Surrogate-model predictions for materials that may not exist (not simulated directly):

| compound | symmetry | case | theory | remark | result |
|---|---|---|---|---|---|
| SZn | I4/mmm | Hᵢ center | an ML model of the study of a defect (r²SCAN, against HSE06's band edges) | further charges may be stable | ΔH_f of the defect at E_F = E_VBM + E_g/2 in its most favorable growth limit 1.31 eV |
| CuZn₄ | I4/m | - | ML-r2SCAN | - | predicted VBM–CBM gap 0.00 eV |
| AgInK₂P₂ | Ibam | - | ML-r²SCAN+rVV10 | - | predicted VBM–CBM gap 0.89 eV |
| Al₂PSb | I4̄2d | (110) face | ML-r²SCAN+rVV10 | - | ionization energy 5.48 eV |
| BaYCuCoO5 | P4/nmm | - | ML-r²SCAN+U | - | electron effective mass m* 1.09 mₑ |
| Nb₆O₁₁V₃ | P1 | - | ML-r²SCAN+U | - | m_h 4.3 mₑ |
| Fm-3m Rb2O(110) on P42/mnm TiO2(100), fit 2 | - | - | ML-r²SCAN+rVV10 with HSE06 band edges | - | VBO (Rb₂O relative to TiO₂) 2.47 eV |
| As₁₆S₁₇ | P1 | P_S center | ML-r²SCAN with HSE06 band edges | further charges may be stable | (0/1-) acceptor level above the valence band 1.12 eV |
| chalcopyrite AgGaTe₂(101) with a cubic LaCd(110) overlayer | - | - | ML-r²SCAN+rVV10 with HSE06 band edges | this method failed a lab check | electron Schottky barrier 0.25 eV |
| P213 RuSi(110) on Pnma CsPbBr3(010) | - | - | ML-r²SCAN+rVV10 with HSE06 band edges | - | VBO (RuSi relative to CsPbBr₃) 0.52 eV |
| face-centered cubic Au | - | Si in dilute solid solution | ML-r2SCAN | - | heat of solution with respect to the pure elemental solute 0.98 eV |
| Ba2Mn2As2N | C2/m | - | ML-r2SCAN | - | predicted VBM–CBM gap 0.00 eV |